compound	symmetry	functional	remark	highest Γ-point phonon frequency [cm-1]
ZnTeO₄	P2/c, no. 13	ML-r2SCAN meta-GGA	without LO-TO splitting	783
Sr₅Br₈Cl₂	P4/n, no. 85	ML-r2SCAN+rVV10	without LO-TO splitting	197
Tl5AgAs6S41	P-1	ML-r2SCAN+rVV10	without LO-TO splitting	524
Ca2ZnTiO5	I-42m	ML-r2SCAN+U	without LO-TO splitting	740